Estimates, from a fitted model

For each compound: ML-estimated Debye temperature [kelvins]; ML-estimated shear modulus G [GPa]
Nb₅Si₂In (I4/mcm, no. 140), 409 96
La5Cd3Pd, 168 17.6
Rb₃P, 142 5.3
EuGe₁₃, 283 36.6
Mo₂Bi₂Cu₂YO₄ (I4/mmm, no. 139), 240 39.7
SrNi₂As₂O₈, 399 42.8
CoNiSiTa, 354 89
LaGa₂Mn₂, 283 37.9
LaNi2Ge1.09P0.91, 368 59
Gd4InNi, 194 25.7
As2Au, 225 35.7
Cr₆Ta₃La, 330 65
Tb3Si4Au4, 296 58
MoSe₀.₄₄S₁.₅₆, 299 38.8
RuAl₃Yb₁₀, 170 20.4
SnNi₂, 309 49.5
Pr3Cr0.8Se0.2Bi5, 153 21.7
Sr0.47Ca0.53Al2Ge2 (P-3m1), 344 40.1
PtLaSe, 220 35.4
Al₄RhCaSi₂, 460 55
Os₂Zn₂O₇, 476 75
Zr2Ni0.84Fe0.16 (I4/mcm), 224 24.0
ZnAgAs, 230 29.1
PRuCrSi (F4̄3m, no. 216), 457 97
NaLuTe₂O₈, 370 49.2
CeIn3S3, 220 21.5
Se₃Os₀.₈Fe₀.₂, 219 28.3
Mo₃Sn₂C, 333 79
Ba₀.₄₂Ni₄Sb₉.₇₄Sn₂.₂₆, 253 41.7
Si₁.₃₇Rh₀.₆₃, 425 56
Re₀.₄₆Mo₀.₅₄, 377 127
Er₂.₁RhMg₂.₉, 240 26.6